Surrogate-model predictions for real and hypothetical materials (not calculations):

- MgGa2P2 in C2/m, #12, (11-1) facet: an ML model of the study of adsorption in HSE06 (starting from r2SCAN's structures) hydrogen adsorption energy calculated with the HSE06 hybrid functional 0.19 eV
- monoclinic Ga2O3(100) covered by HfGe2(010): ML-r2SCAN+rVV10 (remark: this method failed a lab check) ideal work of separation 1.44 J m⁻²
- cubic ZnS(110) covered by ZrTe(10-10): ML-r2SCAN+rVV10 (remark: this method failed a lab check) ideal work of separation 0.24 J m⁻²
- SrSnO3 (strontium stannate) in I4/mcm, #140, Li_Sr defect: ML-DD-RSH-CAM (remark: further charges may be stable) (0/-) CTL above the VBM 1.86 eV